Surrogate-model predictions

gold (110)/ruthenium diboride (100) stack by ML-predicted r2SCAN+rVV10 → work of separation 3 J m⁻²
R-3c LaAlO3(10-14) on F-43m InSb(110) by ML-predicted r2SCAN+rVV10 → work of separation 0.7 J m⁻²
Pnma P2O5(100) on R-3m KYS2(10-14) by ML-predicted r2SCAN+rVV10 → work of separation 0.3 J m⁻²
cubic lanthanum aluminate (110)/NdRhO3 (100) stack by ML-predicted r2SCAN+rVV10 → work of separation 3.2 J m⁻²
Fm-3m PtIn2(111) on Im-3m V(110) by ML-predicted r2SCAN+rVV10 → work of separation 2.8 J m⁻²
YPt2 (110)/BaSiN2 (010) stack by ML-predicted r2SCAN+rVV10 (remark: this method failed a lab check: work of separation) → work of separation 1.6 J m⁻²
Al3Sc(111) on MoB2(10−14) (rhombohedral MoB2 structure) by ML-predicted r2SCAN+rVV10 (remark: this method has passed no lab check, and failed one on pairs that react) → work of separation 3.1 J m⁻²
palladium (110)/Zr5Ge3 (10-10) stack by ML-predicted r2SCAN+rVV10 → work of separation 4.9 J m⁻²
Ir(001) on YF3(111) (β-YF3 structure) by ML-predicted r2SCAN+rVV10 (remark: this method failed a lab check: a work of adhesion's change between two substrates) → work of separation 0.7 J m⁻²
pentatungsten trisilicide (101)/platinum manganese (101) stack by ML-predicted r2SCAN+rVV10 → work of separation 3.7 J m⁻²
YZn (111)/platinum diselenide (0001) stack by ML-predicted r2SCAN+rVV10 → work of separation 2.4 J m⁻²
TmIn3 (100)/Ta3B2 (100) stack by ML-predicted r2SCAN+rVV10 → work of separation 3.4 J m⁻²